formula & symmetry & case & method & electron affinity [eV] \\
\hline
Al4 O3 Se3 & R-3c, no. 167 & (01-12) facet, from the bulk band edges & ML-hybrid DFT (HSE06) & 3.21 \\
As1 Sc1 Se3 & P2_1/m, no. 11 & (001) facet, from the bulk band edges & ML-r2SCAN+rVV10 & 4.82 \\
Hf1 Rb2 Se4 Te3 Th2 & P2_1/c, no. 14 & (011) facet, from the bulk band edges & ML-hybrid DFT (HSE06) & 3.44 \\
ScSnSbS5 & Pm & (13-1) surface, from the bulk band edges & ML-hybrid DFT (HSE06) & 4.66 \\
Si17Bi2Ru7O51 & P-4m2 & (112) surface, from the bulk band edges & ML-DFT (r2SCAN) & 5.26 \\
N2 Pd1 Rb2 & P-3m1, no. 164 & (10-10) facet, from the bulk band edges & ML-hybrid DFT (HSE06) & 0.53 \\
Cu1 La1 Se3 Sr1 & Pnma, no. 62 & (001) facet, from the bulk band edges & ML-hybrid DFT (HSE06) & 1.62 \\
cesium calcium bromide & R3m, no. 160 & (11-20) facet, from the bulk band edges & ML-r2SCAN+rVV10 & 1.89 \\
Sr4SnO6 & R-3c & (01-12) surface, from the bulk band edges & ML-DFT (r2SCAN) & 0.25 \\
Sr1 Te2 & I4/mcm, no. 140 & (110) facet, from the bulk band edges & ML-hybrid DFT (HSE06) & 3.17 \\
Bi1 Cs1 S7 Sb2 & P2_1/c, no. 14 & (010) facet, from the bulk band edges & ML-hybrid DFT (HSE06) & 3.67 \\
barium germanate & Pmma, no. 51 & (001) facet, from the bulk band edges & ML-hybrid DFT (HSE06) & 1.19 \\
Bi1 K1 Na1 Nb1 O5 & P4/nmm, no. 129 & (100) facet, from the bulk band edges & ML-hybrid DFT (HSE06) & 1.39 \\
Mg5 S1 Te4 & Immm, no. 71 & (123) facet, from the bulk band edges & ML-hybrid DFT (HSE06) & 3.39 \\
Cu2 Ge1 & Pm-3m, no. 221 & (221) facet, from the bulk band edges & ML-hybrid DFT (HSE06) & 3.90 \\
RaCa2Y6O12 & P-6 & (0001) surface, from the bulk band edges & ML-DFT (r2SCAN) & 0.38 \\